Estimated by a model fitted to DFT

With ML-HSE06, we obtain for the nearest-neighbour configuration of one O atom in an interstitial position and the Ag_Ga substitutional defect in zinc-blende GaAs in F-43m (remark: shallow levels aren't counted) a location of ε(0/-1) above the valence band edge of 0.31 eV.
With ML-HSE06, we obtain for Ge_i^-2 in SnO in P4/nmm (tetragonal) a migration barrier of 0.9 eV.